{"compound": "NiRe4Ti5", "space_group": "P4/mmm", "method": "ML-DFT-r2SCAN", "largest spin moment within a sphere [μB]": 0.5}
{"compound": "CuBa2TeO6", "space_group": "P-1", "method": "ML-r²SCAN+U", "largest spin moment within a sphere [μB]": 0.7}
{"compound": "BeNi2SeS2", "space_group": "P1", "method": "ML-DFT-r2SCAN", "largest spin moment within a sphere [μB]": 0.9}
{"compound": "Al3Cu2Sr4", "space_group": "C2/m", "method": "ML-DFT-r2SCAN", "largest spin moment within a sphere [μB]": 0.1}
{"compound": "RbNiAsO4", "space_group": "P21", "method": "ML-r²SCAN+U", "largest spin moment within a sphere [μB]": 1.7}
{"compound": "Fe8ThSr3P8", "space_group": "I4/mmm", "method": "ML-DFT-r2SCAN", "largest spin moment within a sphere [μB]": 2.4}
{"compound": "PtCu2Y2Sr3O10", "space_group": "C2/m", "method": "ML-DFT-r2SCAN", "largest spin moment within a sphere [μB]": 0.6}
{"compound": "NiSb2O6", "space_group": "P321", "method": "ML-r²SCAN+U", "largest spin moment within a sphere [μB]": 1.7}
{"compound": "Pt7Ni2La3", "space_group": "R-3m", "method": "ML-DFT-r2SCAN", "largest spin moment within a sphere [μB]": 0.6}
{"compound": "CaZnV2O7", "space_group": "P21/c", "method": "ML-r²SCAN+U", "largest spin moment within a sphere [μB]": 0.9}
{"compound": "Ce2AsBr3", "space_group": "I41/a", "method": "ML-r²SCAN+U", "largest spin moment within a sphere [μB]": 1.1}
{"compound": "ZrMnBa2O6", "space_group": "Fm-3m", "method": "ML-r²SCAN+U", "largest spin moment within a sphere [μB]": 2.7}